# Values estimated by a neural network

Within ML-DFT-r2SCAN, Ru3Mn in contact with a-Al2O3, interfacial oxygen 7 nm⁻² (remark: a learned potential made the glass; this method failed a lab check) is found to have an effective work function (EWF) of 5.70 eV. AlInTeS (space group #156) was studied in ML-r2SCAN and r2SCAN+rVV10, where its ion-clamped dielectric constant equals 7.20. Within ML-r2SCAN+rVV10, amorphous Ta74Al26 oxide (remark: a learned potential made the glass) is found to have a Young's modulus of 95 GPa. ScGe/ZnS(001) was studied in ML-DFT-r2SCAN, where its energy per unit interface area equals -1.00 J/m². intermetallic Nb3Zn4Fe10W3 (space group #99) was studied in ML-DFT-r2SCAN, where its ΔHf equals 0.08 eV atom⁻¹. Within ML-DFT-r2SCAN, intermetallic MnPt2Cu (space group #123) is found to have a predicted band gap of 0.00 eV. Zn2TiTe4 (zinc titanium telluride) (space group #82) was studied in ML-r2SCAN+rVV10, where its B0 equals 33.1 GPa. SiAs4Se8 (space group #2) was studied in ML-r2SCAN+rVV10, where its B0 equals 16.4 GPa. amorphous Ta59Ge41 oxide was studied in ML-r2SCAN+rVV10 (remark: a learned potential made the glass), where its formation energy per atom (E_form) equals -2.53 eV atom⁻¹. AgPAs2 (112) (space group #122) was studied in ML-r2SCAN+rVV10, where its specific surface energy equals 0.57 J/m². intermetallic Ti3Ru2Pd2 (101) (space group #139) was studied in an ML model of the study of adsorption in HSE06+D4 (starting from r2SCAN's structures), where its adsorption energy E_ads of CO calculated using HSE06 with the D4 dispersion correction equals -2.54 eV. Cu2FeGeTe3Se (space group Cm) was studied in ML-HSE06 + SOC, where its electron effective mass m* equals 0.94 m_0. a stack of two La2I5 monolayers was studied in ML-r2SCAN+rVV10 (remark: this method failed a lab check), where its work of separation equals 0.222 J/m². Within ML-r2SCAN with HSE06 band edges, Mo3Ge/ZnO(0001) (remark: this method failed a lab check) is found to have a ΦBn of -0.24 eV. Pt3In on CdSe(10-10) was studied in ML-DFT-r2SCAN, where its energy per unit interface area equals 0.77 J/m². Within ML-DFT-r2SCAN, intermetallic Ag6MoBi2 (space group #189) is found to have an ωp of 3.36 eV. Cr2Ag6Ge3Rh2O16 (space group #8) was studied in ML-r2SCAN+rVV10, where its ωp equals 0.73 eV. the La0.5Bi0.5Al0.25Sc0.75O3/YScxIn1−xO3 (x = 0.25) heterojunction on SrTiO3(001) was studied in an ML model of a dielectric-dependent hybrid + SOC (remark: this method failed a lab check), where its band offset VBM(first layer) − VBM(second layer) equals 0.78 eV. ScZr6In (space group P-6m2) was studied in ML-DFT-PBEsol, where its ΔHf equals -0.11 eV atom⁻¹. amorphous germanium scandium oxynitride (Sc/(Ge+Sc) = 0.15, N/(N+O) = 0.2) was studied in ML-DFT-r2SCAN (remark: a learned potential made the glass), where its formation energy per atom (ΔEf) equals -1.93 eV atom⁻¹. ErAu2/GaSb(110) was studied in ML-DFT-r2SCAN, where its energy per unit interface area equals 0.44 J/m². Within ML-r2SCAN+U, the Fe–U exchange defect in U2Fe3OsO10 (space group I4/mmm, #139) (charge: 0) is found to have a formation energy of a close antisite pair of 1.91 eV. Hf2ScTi3N5 (space group P63/mmc) was studied in ML-DFT-r2SCAN, where its ωp equals 2.49 eV. Se migration by the interstitial mechanism in Cd3ZnSe4 (space group P-43m) (path: the easiest) was studied in ML-r2SCAN+rVV10 on a learned potential's paths, where its migration energy equals 0.34 eV. Within ML-DFT-HSE06, the (011) face of CuCN2 (copper(II) cyanamide) (space group #14) (from the bulk band edges) is found to have an ionisation energy of 6.56 eV. Within ML-DFT-r2SCAN, amorphous niobium oxynitride (N/(N+O) = 0.27) (remark: a learned potential made the glass) is found to have an εs of 30.1. Within ML-r2SCAN with HSE06's shift, amorphous Ge20Te61S19 (remark: a learned potential made the glass; this method failed a lab check) is found to have a predicted Tauc-plot optical bandgap of 0.74 eV. ZrAlAgGeSe7 (space group Cmc21) was studied in ML-DFT-r2SCAN, where its hole effective mass mh* equals 1.04 m_0. a film of MgSb2O6(001) on tetragonal HfO2(001) was studied in ML-r2SCAN+rVV10 (remark: this method failed a lab check), where its work of separation equals 2.22 J/m². GdIn3O6 (space group C2/m) was studied in ML-HSE06, on the structure from r2SCAN, where its electronic contribution to the relative permittivity at the HSE06 level equals 3.87. Within ML-DFT-r2SCAN, the (310) surface of Ni2SnO4 (space group Fd-3m) is found to have a specific surface energy of 1.58 J/m². Within ML-r2SCAN+U, the (010) surface of La2NiO5 (space group C2/m) (from the bulk band edges) is found to have an ionisation energy of 4.94 eV.